Rough figures, taken from calculations and perturbed at random

A W_In substitution paired with a H interstitial in bixbyite In2O3 was studied in approximate HSE06, where its binding energy with the Fermi level at the conduction band's bottom equals -0.38 eV.

Au(i) in charge state +1 in α-Al2O3 was studied in approximate r2SCAN, where its migration energy (in all three dimensions) equals 1.25 eV.

F substituting for O immediately neighbouring a vacant Zr site in HfZrO4 (Pc) (an ordered alloy) was studied in approximate HSE06 (remark: F_O–v_Zr(+1) can rearrange into a lower defect; the host may rearrange around F_O–v_Zr(+1); F_O–v_Zr can rearrange into a lower defect; v_Zr(0) can rearrange into a lower defect; the host may rearrange around v_Zr(0); v_Zr can rearrange into a lower defect), where its complex binding energy, F_O(+1) + v_Zr(0) → F_O–v_Zr(+1) equals 0.76 eV.

A nearest-neighbor pair of Sb at a Ge site and Sb at a Ge site in germanium was studied in approximate HSE06, where its neutral complex dissociation energy equals -0.1 eV.